Rough figures, taken from calculations and perturbed at random.

For the energy change on moving the impurity from bulk silicon to the interface of S substituting for Ge or Si at the Si0.5Ge0.5/Si(110) heterointerface (areal density 1.19 × 10¹⁴ cm⁻²) (remark: the alloy is an ordered stand-in), approximate HSE06 hybrid DFT yields 0.0 eV.
Question: For MoTeSe/PtSe2 bilayer (remark: this method failed a lab check: barrier for holes), what is the valence band discontinuity ΔEv (positive if higher in the bottom layer) in approximate r²SCAN+rVV10 with HSE06 band edges? Answer: -0.24 eV.
The pair binding energy for neutral pair from neutral constituents (positive means attraction) obtained with approximate HSE06 hybrid DFT for a pair made of In-site Si and a H interstitial in bixbyite indium oxide (Ia-3) is 0.31 eV.
For a film of OsRu on a-HfSiO4 (remark: a learned potential made the glass), we find the approximate r2SCAN meta-GGA unrelaxed interfacial separation energy per unit area to be 1.80 J/m².
Modelling a pair made of O-site C and Hf-site Mg in ordered Hf0.5Zr0.5O2 (Pc, ordered alloy) with approximate r2SCAN meta-GGA, one finds that the (2-/4-) transition level above the valence band is about 3.15 eV.
